Machine-learning estimates, not calculations

sapphire (Al2O3), nearest-neighbor Li_i–Ge_Al pair by estimated DFT-HSE06 (remark: shallow levels aren't counted) → charge-state transition level (+2/0) referenced to the VBM 4.98 eV
monoclinic HfO2, nearest-neighbor F_i–B_Hf pair by surrogate DFT-HSE06 → complex binding energy (positive if bound) for n-type limit, E_F = E_c 0.03 eV
4H-SiC (space group P6_3mc), nearest-neighbor Pd_Si–As_C pair by ML-DFT-HSE06 → complex binding energy (positive if bound) for E_F = E_v + E_g/2 0.95 eV
Si, nearest-neighbor Mn_i–Ti_Si pair by surrogate DFT-HSE06 (remark: shallow levels aren't counted) → charge-state transition level (+1/0) referenced to the VBM 1.03 eV
Ga1 N1, H_i diffusion, q = -1 by ML-DFT-r2SCAN → migration barrier 1.68 eV
m-ZrO2, nearest-neighbor P_Zr–N_O pair by surrogate DFT-HSE06 → complex binding energy (positive if bound) for Fermi level at the host's own trapped hole's level 0.78 eV